Calculated results with some random noise added

At the approximate HSE06 level, a nearest-neighbor pair of a Ga atom occupying an As site and substitutional As on the Ga sublattice in ZB GaAs shows a binding energy (positive if they attract) (between neutral defects) of 2.53 eV.
According to approximate HSE06, a complex of substitutional La on the Hf site and the O monovacancy at nearest-neighbour separation in HfZrO4 (Pc) (an ordered alloy) has a binding energy of the pair in charge state +2 of 0.84 eV.
According to approximate HSE06, a complex of substitutional Mg on the Zr sublattice and a vacancy on the O site in monoclinic ZrO2 (remark: the host may rearrange around Mg_Zr–v_O(+2)) has a binding energy for Mg_Zr(0) + v_O(+2) → Mg_Zr–v_O(+2) of 0.82 eV.
At the approximate HSE06 level, the O-on-F substitution immediately neighbouring interstitial H in fluorite CaF2 shows a neutral-state association energy of 5.1 eV.
At the approximate HSE06 level, a complex of B on the Al sublattice and the Y-on-Al substitution at nearest-neighbour separation in wurtzite AlN shows a binding energy in the neutral charge state of 0.48 eV.
At the approximate HSE06 level, a complex of the V_Si defect and the Si monovacancy at nearest-neighbour separation in 4H-SiC (remark: v_Si–v_Si(-2) can rearrange into a lower defect; v_Si can rearrange into a lower defect) shows a binding energy associated with v_Si(-1) + v_Si(-1) → v_Si–v_Si(-2) of -0.87 eV.
At the approximate HSE06 level, the Na_Cu-H_i complex in Cu2O (Pn-3m) shows a binding energy (positive if they attract) (Na_Cu(0) + H_i(0) → Na_Cu–H_i(0)) of 0.32 eV.
According to approximate HSE06, the Al_Hf substitutional defect as a nearest neighbour of the Mg_Hf substitutional defect in monoclinic HfO2 has a binding energy (positive if they attract) (Fermi level at mid-gap) of -0.05 eV.